This document contains no calculations or measurements, only machine-learned estimates of what each named method would give. Some random noise has been added.

The pair stabilization energy (energy saved by combining two neutral defects into a neutral complex) that estimated HSE06 assigns to substitutional N on the Se site in the first coordination shell of one Hf atom in an interstitial position in bulk 2H-WSe2 is about 2.9 eV.
The neutral binding energy (referenced to the two isolated neutral defects, positive if pairing is favoured) for the 1NN complex of the La-on-Ge substitution with one Nb atom in place of a host Ge atom in Ge, according to estimated HSE06, is 3.0 eV.
As for the CuAu(101)/Ni2Si(210) (Co2Si structure) junction incorporating Cl at a dose of 7.3e14 cm^-2 (remark: this method has passed no lab check, and failed one on pairs that react), the film-substrate work of separation (including relaxation, with the impurity remaining on the surface where it is more stable) with estimated r2SCAN+rVV10 comes out at 0.9 J/m².
Entry for an interface holding S impurities at 3.1e14 cm⁻² between Sb(0001) and monazite-type LaPO4(010) (remark: this method failed a lab check: a work of adhesion's change between two substrates): estimated r2SCAN+rVV10 relaxed separation energy per unit area = about 0.1 J/m².
Property: defect-pair binding energy (all species neutral, positive for attraction); system: As occupying one Si site as a nearest neighbour of the Zr-on-Si substitution in silicon; estimated HSE06 value: about 1.0 eV.
The estimated HSE06 functional places the pair binding energy (energy of the isolated neutral defects minus that of the neutral pair) for interstitial Ag and interstitial Ru side by side in germanium at 0.9 eV.
Question: For P occupying one Si site at the interface of Ir2Si (Co2Si type) on SiGe(110) (remark: an idealized interface), what is the dopant segregation energy (best interface site relative to the semiconductor interior, negative if the interface is preferred) in estimated r2SCAN? Answer: -1.00 eV.
Estimated HSE06 predicts the binding energy for the first-neighbour pair formed by Ag substituting for Si and a vacant lattice site in silicon (remark: all defects neutral) to be 2.58 eV.
Our estimated HSE06 estimate of the pair stabilization energy (energy saved by combining two neutral defects into a neutral complex) for Si containing an interstitial H atom and one Cu atom in place of a host Si atom as nearest neighbours is 1.43 eV.
For TiN(001) in contact with rhombohedral trifluoride-type AlF3(01-12) across an interface containing 0.20 ML of Mn (remark: this method failed a lab check: a work of adhesion's change between two substrates), the relaxed separation energy per unit area expected from estimated r2SCAN+rVV10 is 0.93 J/m2.
The estimated r2SCAN number for the separation energy per unit area (after relaxation, impurity kept on the side that minimizes the energy) of Mo(110) bonded to W2C(111) (ζ-Fe2N structure) with an amount of H equivalent to 0.86 ML in between (remark: not checked against measurements) is 2.52 J/m2.
In estimated HSE06, the binding energy (separated minus paired, all defects neutral) associated with the Mg-on-Ge substitution and Be at a site normally held by Si in adjacent positions in the SiGe, ordered as zinc blende (the real alloy is random) lattice is about 1.2 eV.
Estimated r2SCAN puts the relaxed adhesion energy (work per area to split the interface, minimized over which surface keeps the impurity) for the AgMg(110)-on-α-MoB-type MoB(112) interface carrying H at 0.80 monolayer coverage (remark: not checked against measurements) at 1.32 J/m2.
Using estimated r2SCAN, we find that the impurity-modified work of separation for a film of CuAu(101) on Ni2Si(210) (Co2Si structure) with 7.3 Cl atoms per square nanometre at the interface (remark: not checked against measurements) is 0.4 J/m2.
With estimated r2SCAN, the bulk-to-interface segregation energy for one Zn atom in place of a host Si atom at the plane of contact between EuSi2 (ThSi2 type) and Si(110) (remark: an idealized interface) is -2.0 eV.
For the first-neighbour pair formed by substitutional Ni on the Si site and the H interstitial in Si, we find the estimated HSE06 complex binding energy (sum of the two neutral formation energies minus that of the neutral pair) to be about 1.89 eV.
If you need the pair binding energy (energy of the isolated neutral defects minus that of the neutral pair) for the first-neighbour pair formed by the N-on-P substitution and Ag occupying one Ga site in GaP, estimated HSE06 gives about 0.6 eV.
